Output of a DFT surrogate:

- orthorhombic Ca2SiO4 (Pnma), oxygen vacancy diffusion, ion charge: -2, path: the easiest: ML-r2SCAN on a learned potential's paths barrier height for migration 0.76 eV
- rhombohedral TiMgO3 (R-3), magnesium vacancy diffusion, ion charge: 2, path: the easiest: ML-HSE06 on a learned potential's paths barrier height for migration 1.16 eV
- triclinic VSn3O5 (P1), vanadium vacancy diffusion, ion charge: 2, path: the easiest: ML-r2SCAN on a learned potential's paths barrier height for migration 1.79 eV
- C19H13N5O2 (Cc), H migration by the interstitial mechanism, charge: 2, path: the easiest: ML-r2SCAN on a learned potential's paths barrier height for migration 0.56 eV
- HgRa2O3 (R3), Ra migration by the vacancy mechanism, charge: 2, path: the easiest: ML-HSE06 on a learned potential's paths barrier height for migration 0.99 eV
- NiWO4 (P2/c), O migration by the vacancy mechanism, charge: -2, path: the easiest: ML-r2SCAN+U on a learned potential's paths barrier height for migration 1.37 eV
- orthorhombic CoFeSi (Pnma), diffusion of interstitial cobalt, path: the easiest: ML-r2SCAN on a learned potential's paths barrier height for migration 0.73 eV
- triclinic In5Ge3 (P-1), diffusion of interstitial germanium, path: the easiest: ML-r2SCAN on a learned potential's paths barrier height for migration 0.39 eV